Crystal; Space group; System; Method; Remark; Result
rhombohedral GeTe(11-20) covered by TiAl3(112); -; -; ML-r2SCAN+rVV10; this method failed a lab check; W_sep 1.48 J m-2
CuZn(110) on VN(001) (rock salt structure); -; -; ML-r2SCAN+rVV10; this method failed a lab check; W_sep 1.51 J m-2
DyNi2C2; C2/c; -; ML-PBEsol; -; intrinsic resistivity at 300 K 51 uOhm cm
BaF2; Pnma; O substituting for F (O(F)), in the growth that favours it most; ML-r2SCAN with HSE06 band edges; further charges may be stable; energy of defect formation with the Fermi level at the gap centre 0.93 eV
Sc2VB5; Cmcm; (010) surface; ML-RPBE; -; RPBE adsorption energy of H -0.80 eV
SiGe(110) contacted by Zr3Au; -; -; ML-r2SCAN with HSE06 band edges; this method failed a lab check; n-SBH 0.54 eV
Mg2ZnGa; P4/mmm; -; ML-r2SCAN; -; formation enthalpy -0.09 eV per atom
HfHg8GeSe8; P1; -; ML-r2SCAN and r2SCAN+rVV10; -; total (electronic + ionic) dielectric constant 19.4
Mg(H2VO4)2·4H2O; P-1; -; ML-r2SCAN+rVV10; -; electron band mass 15.2 m_e
In0.1875Ga0.8125P0.625Sb0.375/Ge heterojunction, (001) orientation, at the in-plane lattice constant of GaAs; -; -; ML-HSE06 + spin-orbit coupling; this method failed a lab check; band offset VBM(In0.1875Ga0.8125P0.625Sb0.375) − VBM(Ge) -0.21 eV
amorphous 39.3Al2O3-51.9WO3-8.9Ga2O3 (mol%); -; -; ML-r2SCAN with HSE06's shift; "a learned potential made the glass; this method failed a lab check"; estimated Tauc band gap 4.34 eV
ordered Sn0.375Ge0.5Si0.125; P-43m; temperature: 300; ML-r2SCAN+rVV10; -; κL (avg., isotopically pure, 300 K, r2SCAN-BTE) 32 W/mK
α-Tb2S3; -; Hf substituting for Tb (Hf(Tb)); ML-r2SCAN with HSE06 band edges; "further charges may be stable; 4f levels left out"; trap level Et − Ev (0/+1) 1.28 eV
R-3m Bi(01-12) on P41212 Ti5Si4(001); -; -; ML-r2SCAN+rVV10; this method failed a lab check; W_sep 1.81 J m-2
amorphous Sn64Mg16C12In8 oxide; -; -; ML-r2SCAN; a learned potential made the glass; static relative permittivity εr 13.4
NaBe3VN4; I-42d; -; ML-r2SCAN; -; bulk modulus B0 157 GPa